Machine-learning estimates, not calculations

Compound, Symmetry, Case, Theory, Remark, Result
SiO2, P3221, "Pd migration by the interstitial mechanism, α-quartz, charge +2", estimated HSE, -, migration barrier 0.58 eV
β-Si3N4, P63/m, Ti on Si's site next to interstitial Be, estimated HSE, -, association energy for neutral pair from neutral constituents (isolated defects minus complex) 1.74 eV
silicon-I, -, Al-vacancy complex (Al_Si–v_Si), ML-HSE, -, association energy for Al_Si′ + v_Si•• → (Al_Si-v_Si)• (isolated defects minus complex) 1.73 eV
HfO2, P21/c, "Fe migration by the vacancy mechanism, monoclinic, on Hf's site, paired with a vacancy of Hf, charge -5", ML-r²SCAN, -, migration barrier 2.48 eV
HfZrO₄ (HZO), "Pc, No. 7", "Al incorporated on the Hf sublattice complexed with Na incorporated on the Zr sublattice (Al_Hf–Na_Zr), ordered alloy structure", ML-predicted HSE, -, association energy for Al_Hf× + Na_Zr× → (Al_Hf-Na_Zr)× (isolated defects minus complex) 1.4 eV
InGaZnO₄ (IGZO), "P2/m, No. 10", "As incorporated on the O sublattice complexed with Ca incorporated on the In sublattice (As_O–Ca_In), ordered alloy structure", ML-HSE, -, association energy for As_O••• + Ca_In′ → (As_O-Ca_In)•• (isolated defects minus complex) 1.6 eV
3C-SiC, F-43m, B on Si's site next to Ba on C's site, estimated HSE, -, association energy for B_Si′ + Ba_C• → (B_Si-Ba_C)× (isolated defects minus complex) 2.77 eV
orthorhombic disilicon dinitride oxide, -, "diffusion of interstitial B, q=+1", surrogate HSE, -, migration barrier 1.55 eV
baddeleyite (zirconium dioxide), -, interstitial F atom complexed with an O self-interstitial (Fᵢ–Oᵢ), surrogate HSE, shallow levels aren't counted, (1-/3-) thermodynamic transition level below the conduction band edge 2.61 eV
zinc-blende ZnTe, -, "diffusion of interstitial Al, q=+3", ML-estimated r²SCAN, -, migration barrier 1.13 eV
wurtzite ZnO, P63mc, defect pair of a Cl atom occupying an O lattice site and a K atom occupying a Zn lattice site, ML-predicted HSE, -, association energy for Cl_O• + K_Zn′ → (Cl_O-K_Zn)× (isolated defects minus complex) 0.67 eV
wurtzite aluminum nitride, -, Fe incorporated on the Al sublattice complexed with Sc incorporated on the Al sublattice (Fe_Al–Sc_Al), ML-predicted HSE, -, association energy for neutral pair from neutral constituents (isolated defects minus complex) 0.05 eV
C (carbon), "Fd3̄m, No. 227", O on a lattice site complexed with an interstitial Cu atom (O_C–Cuᵢ), ML-HSE, -, association energy for O_C× + Cuᵢ× → (O_C-Cuᵢ)× (isolated defects minus complex) 3.38 eV
bixbyite indium(III) oxide, -, interstitial K atom complexed with an O self-interstitial (Kᵢ–Oᵢ), ML-predicted HSE, shallow levels aren't counted, (2+/1+) thermodynamic transition level above the valence band edge 0.56 eV
zinc-blende SiGe, -, "C incorporated on the Si sublattice complexed with an interstitial N atom (C_Si–Nᵢ), ordered alloy structure", ML-predicted HSE, -, association energy for C_Si× + Nᵢ′ → (C_Si-Nᵢ)′ (isolated defects minus complex) 0.74 eV
β-gallium(III) oxide, -, "migration of the Ni_Ga–v_Ga pair, q=-2", surrogate HSE, -, migration barrier 2.4 eV
zinc-blende ZnS, -, Al incorporated on the Zn sublattice complexed with an interstitial Ni atom (Al_Zn–Niᵢ), ML-HSE, -, association energy for Al_Zn• + Niᵢ•• → (Al_Zn-Niᵢ)••• (isolated defects minus complex) -1.06 eV
wurtzite GaN, P63mc, Si on Ga's site next to interstitial Be, ML-predicted HSE, shallow levels aren't counted, (3+/1+) thermodynamic transition level above the valence band edge 2.81 eV
cubic scandia, -, C incorporated on the O sublattice complexed with Zr incorporated on the Sc sublattice (C_O–Zr_Sc), ML-predicted HSE, -, association energy for neutral pair from neutral constituents (isolated defects minus complex) 2.71 eV
zinc-blende InP, F-43m, vacancy of In next to interstitial N, surrogate HSE, -, association energy for neutral pair from neutral constituents (isolated defects minus complex) 1.98 eV
bcc tungsten, -, migration of the Ba_W–v_W pair, ML-r²SCAN, -, migration barrier 2.32 eV
rutile titanium dioxide, -, "diffusion of interstitial Cr, q=+6", estimated HSE, -, migration barrier 0.92 eV
ceria (cerium dioxide), "Fm3̄m, No. 225", Sn incorporated on the Ce sublattice complexed with Sn incorporated on the Ce sublattice (Sn_Ce–Sn_Ce), surrogate HSE, -, association energy for Sn_Ce′ + Sn_Ce× → (Sn_Ce-Sn_Ce)′ (isolated defects minus complex) 0.15 eV
theta-aluminum oxide, -, S incorporated on the O sublattice complexed with Te incorporated on the O sublattice (S_O–Te_O), surrogate HSE, shallow levels aren't counted, (3+/2+) thermodynamic transition level above the valence band edge 0.75 eV